crystal	symmetry	system	theory	remark	result
Ca3Ge2P4	P21/c	O on P's site	ML-HSE06 hybrid DFT	further charges may be stable	(1+/0) donor level above the valence band 1.1 eV
Cd₃Pt electrode on a-ZrO₂	-	-	ML-r2SCAN meta-GGA	a learned potential made the glass	work of adhesion Wad for rigid separation 0.7 J m⁻²
DySbO₃(100) slab	#62	from the bulk band edges	ML-r2SCAN meta-GGA	4f levels left out	IP 5.4 eV
MgNiSn₃O₈(111̄) slab	#10	-	ML-r2SCAN meta-GGA	-	IP 6.4 eV
ThRh₃(110) (Pm3̄m) with a WC(101̄0) (P6̄m2) overlayer, fit 3	-	-	ML-r2SCAN+rVV10	this method failed a lab check	interfacial work of separation 4.7 J m⁻²
ZnSnAsP(121) slab	#24	-	ML-r2SCAN meta-GGA	-	E_surf 0.8 J m⁻²
interface of LaGaO₃ with La₀.₅Bi₀.₅ScO₃ on a (001) PbHfO₃ substrate	-	-	an ML model of a dielectric-dependent hybrid + SOC	this method failed a lab check	barrier height for electrons going from the first layer to the second layer -0.6 eV
amorphous Si83Sr17 oxide	-	-	an ML model of a learned potential	-	density (d) 2.6 g/cm³
bilayer TaI2	-	-	ML-r2SCAN+rVV10	this method failed a lab check	work of adhesion 0.26 J m⁻²
Er₄PdGa₁₂	#229	-	ML-r2SCAN meta-GGA	-	formation energy per atom -0.6 eV atom⁻¹
RhPdBe₂(100) slab	#225	-	ML-DFT (PBEsol)	-	E_surf 2.6 J m⁻²
crystalline W3Ta on amorphous ZrO2	-	-	ML-r2SCAN meta-GGA	a learned potential made the glass; this method failed a lab check	WF_eff 3.9 eV
ThAl₄C₄	#85	-	ML-r2SCAN, without spin-orbit coupling, averaged at 300 K, over all directions	-	average hole effective mass 0.8 m0
interface of AlAsP (P fraction 0.8125) with AlGaP (Al fraction 0.9375) on a (001) GaAs₀.₇₅P₀.₂₅ substrate	-	-	ML-HSE06 + SOC	this method failed a lab check	barrier height for electrons going from the first layer to the second layer 0.0 eV
Rb3Pu3FePd2O15	P1	-	ML-PBE0	without LO-TO splitting	highest-frequency Γ mode without LO–TO splitting 764 cm-1
Ba₂MgZn₄Al₃	#115	-	ML-r2SCAN meta-GGA	-	incompressibility 47 GPa